Values estimated by a neural network for real and hypothetical materials (not simulated directly).

ZrTl3 (116) surface (space group I4/mmm, No. 139) by ML-r²SCAN → E_vac − EF 3.9 eV
Li2ICl (space group P3m1) by ML-r2SCAN+rVV10 → electron effective mass 0.4 m₀
Rb3TaF8 (space group C2/c, No. 15) by ML-r²SCAN → valence-band hole effective mass 30 m₀
LaPd11Zn (space group C2/m, No. 12) by ML-r²SCAN → predicted energy band gap 0.0 eV
Pnma Ni2Si(001) on I4/mmm Pr2O2Te(101) by ML-r2SCAN+rVV10 with HSE06 band edges (remark: this method failed a lab check; 4f levels left out) → electron Schottky barrier 1.3 eV
CaSn18Se41 (space group Cmc21) by ML-r2SCAN+rVV10 → E_form -0.4 eV atom⁻¹
amorphous Sb18Al9Se73 by ML-HSE (remark: a learned potential made the glass) → predicted energy gap excluding band tails 1.6 eV
Hf0.51Si0.49O1.556N0.296 glass by ML-r2SCAN+rVV10 (remark: a learned potential made the glass) → Young's modulus 118 GPa
KAu3SnGe2Te6 (space group P312, No. 149), temperature: 300 by ML-r2SCAN+rVV10 → isotropic average of the lattice thermal conductivity tensor at 300 K without isotopic disorder (phonon Boltzmann equation, r2SCAN meta-GGA) 0.4 W/mK
β-(AlxGa1−x)2O3 (x = 0.375)–β-(AlxGa1−x)2O3 (x = 0.625) heterointerface on β-Al0.25Ga1.75O3(010) by an ML model of a dielectric-dependent hybrid + SOC (remark: this method failed a lab check) → band offset VBM(β-Al0.75Ga1.25O3) − VBM(β-Al1.25Ga0.75O3) 0.1 eV
As16Te51Se33 glass by an ML model of a learned potential → mass density (ρ) 5.1 g/cm^3
magnesium indium sulfide (space group Cccm, No. 66), Mg antisite on the In site (Mg_{In}) by ML-r2SCAN with HSE06 band edges (remark: further charges may be stable) → acceptor ionization energy (0/-1) 0.7 eV
amorphous Ge40Sb14Se34Te12 by ML-r2SCAN+D3 (remark: a learned potential made the glass) → predicted energy gap excluding band tails 1.2 eV
PtAs2S6 (space group I4_1/amd, No. 141) by ML-GW (G0W0@r2SCAN) → predicted energy band gap 1.7 eV
orthorhombic LaRh(111) contact to rhombohedral GeSb2Te4(0001) by ML-r2SCAN+rVV10 with HSE06 band edges (remark: this method failed a lab check) → electron Schottky barrier 0.0 eV
Ba5O(MnO4)3 (space group P4_332, No. 212) by ML-r²SCAN → modulus of rigidity (G) 28 GPa
Ba2Mg3O5 (space group Cmmm, No. 65), migration of the O vacancy, ion charge: -2, path: the easiest by ML-r2SCAN on a learned potential's paths → migration energy ΔEm 0.8 eV
high-temperature monoclinic bismuth phosphate (010) surface by ML-r²SCAN → surface formation energy 0.5 J m⁻²
TiMn7Al2V8Pd14 (space group Cmce) by ML-r²SCAN → plasma frequency 2.6 eV
BaTi6O12 (31-42) surface (space group R-3, No. 148) by ML-r²SCAN → E_vac − EF 3.3 eV
(Ta2O5)0.923(TiO2)0.077 glass by ML-r2SCAN with HSE06's shift (remark: a learned potential made the glass; this method failed a lab check) → predicted Tauc gap 4.6 eV
Sc2Si6Ge2Se2O23 (space group P4_2/ncm, No. 138), absolute temperature 300 K by ML-r²SCAN → phonon thermal conductivity of the isotopically pure crystal 6 W/mK
cadmium metaarsenate (space group P321, No. 150) by ML-r2SCAN+rVV10 → electron effective mass 0.27 m₀
rhombohedral RbLaO2(10-14)/orthorhombic Bi2TeO6(010) by ML-r2SCAN+rVV10 with HSE06 band edges → band offset VBM(RbLaO2) − VBM(Bi2TeO6) 0.3 eV
SrCd2O3 (110) surface (space group Cmc2_1, No. 36), from the bulk band edges by ML-r²SCAN → IP 4.9 eV
GdSi on 6H-SiC(0001) by ML-r²SCAN → specific interface energy γi 1.9 J m⁻²
Ag2MgSnTe4 (103) surface (space group I-42m, No. 121), from the bulk band edges by ML-HSE → IP 5.6 eV
La2YSi2 (space group P4/mbm) by ML-r²SCAN (remark: without LO-TO splitting) → highest optical phonon frequency at Γ 288 1/cm
Mg42Zn3Ni6Sb4 (space group P6_3/mcm, No. 193) by ML-r2SCAN+rVV10 → predicted energy band gap 0.0 eV
film of Ni3Ca on HfO2 by ML-r²SCAN (remark: a learned potential made the glass; this method failed a lab check) → gate electrode EWF 3.5 eV
Ge0.69Ta0.31O1.146N0.673 glass by ML-r²SCAN (remark: a learned potential made the glass) → formation energy E_f -1.7 eV atom⁻¹
Cr5Te8 (space group C2/m, No. 12) by ML-r²SCAN → plasma frequency 2.1 eV